Surrogate-model predictions

## hexagonal WN (10-10) on top of cubic RuAl (110)
ML-predicted r2SCAN+rVV10 results
work of separation W_sep: 3.06 J/m²

## Na(110) on BaO-ended BaSnO3(001) (cubic perovskite structure)
ML-predicted r2SCAN+rVV10 results
remark: this method failed a lab check: a work of adhesion's change between two substrates
work of separation W_sep: 0.53 J/m²

## ZnAl2O4 (001) (spinel type) with a Ta (110) overlayer
ML-predicted r2SCAN+rVV10 results
remark: this method failed a lab check: a work of adhesion's change between two substrates
work of separation W_sep: 1.74 J/m²

## Rh(111) on PbO(001) (litharge structure)
ML-predicted r2SCAN+rVV10 results
remark: this method failed a lab check: a work of adhesion's change between two substrates
work of separation W_sep: 1.26 J/m²

## Pt3Sn(111) on LiYF4(101) (scheelite structure)
ML-predicted r2SCAN+rVV10 results
remark: this method failed a lab check: a work of adhesion's change between two substrates
work of separation W_sep: 0.47 J/m²

## orthorhombic Au2O3 (010) on top of tetragonal GeO2 (101)
ML-predicted r2SCAN+rVV10 results
work of separation W_sep: 1.31 J/m²

## CaZrO3 (001) (orthorhombic perovskite type) with a Cd (0001) overlayer
ML-predicted r2SCAN+rVV10 results
remark: this method failed a lab check: a work of adhesion's change between two substrates
work of separation W_sep: 0.56 J/m²

## Pm-3m ScRh3(110) on Im-3m K(100)
ML-predicted r2SCAN+rVV10 results
work of separation W_sep: 1.36 J/m²

## Pnma TiSi(210) on P4/mbm Hf3Ge2(110)
ML-predicted r2SCAN+rVV10 results
work of separation W_sep: 3.15 J/m²

## hexagonal Ru (10-11) on top of orthorhombic CuSbS2 (001)
ML-predicted r2SCAN+rVV10 results
remark: this method failed a lab check: work of separation
work of separation W_sep: 2.24 J/m²

## Ta-terminated TaN (0001) (tungsten carbide structure) with a Ga (010) overlayer
ML-predicted r2SCAN+rVV10 results
remark: this method has passed no lab check, and failed one on pairs that react
work of separation W_sep: 4.02 J/m²

## rock-salt ThSe (100) on top of hexagonal Cr2AlC (10-10)
ML-predicted r2SCAN+rVV10 results
work of separation W_sep: 1.19 J/m²

## hexagonal LaGa2 (10-11) on top of cubic Fe (110)
ML-predicted r2SCAN+rVV10 results
work of separation W_sep: 2.81 J/m²

## R-3m NaRhO2(0001) on P63mc GaN(0001)B
ML-predicted r2SCAN+rVV10 results
work of separation W_sep: 1.91 J/m²

## cubic YPd3 (100) on top of hexagonal Co (10-10)
ML-predicted r2SCAN+rVV10 results
work of separation W_sep: 3.4 J/m²

## tetragonal VNi3 (101) on top of cubic TiN (100)
ML-predicted r2SCAN+rVV10 results
work of separation W_sep: 3.06 J/m²